Surrogate-model predictions

ML-estimated r²SCAN+rVV10 predicts that ThN(100) on top of Zr3Ge(100) has a work of separation of 2.3 J/m².
ML-estimated r²SCAN+rVV10 gives Pm-3n Cr3Si(110) on C2/m CuAl(11-2) a work of separation of 4.8 J/m².
ML-estimated r²SCAN+rVV10 predicts that a film of Rh(111) on Ca-terminated CaSnO3(010) (remark: this method failed a lab check: a work of adhesion's change between two substrates) has a work of separation of 1.3 J/m².
ML-estimated r²SCAN+rVV10 predicts that TmMg(100) on top of Nb5Si3(110) has a work of separation of 3.2 J/m².
ML-estimated r²SCAN+rVV10 gives Bi2Ru2O7(111) on top of Ag(111) a work of separation of 1.2 J/m².
ML-estimated r²SCAN+rVV10 gives Au(111) on top of Mg2V2O7(010) (remark: this method failed a lab check: work of separation) a work of separation of 0.5 J/m².
ML-estimated r²SCAN+rVV10 predicts that CdGeAs2(100) on top of AlN(0001)A has a work of separation of 2.4 J/m².
ML-estimated r²SCAN+rVV10 gives PdHg(111) on top of CuRhO2(01-12) (remark: this method failed a lab check: work of separation) a work of separation of 1.6 J/m².
ML-estimated r²SCAN+rVV10 gives YbPd(110) on top of TiSb2(110) a work of separation of 2.1 J/m².
ML-estimated r²SCAN+rVV10 predicts that Pm-3n V3Si(110) on R-3m PdCoO2(0001) has a work of separation of 5.6 J/m².
ML-estimated r²SCAN+rVV10 predicts that LuMg(100) on top of AlAs(100) (remark: this method failed a lab check: work of separation) has a work of separation of 3 J/m².
ML-estimated r²SCAN+rVV10 gives A15 W(111) on top of Ti5Si3(0001) a work of separation of 5.4 J/m².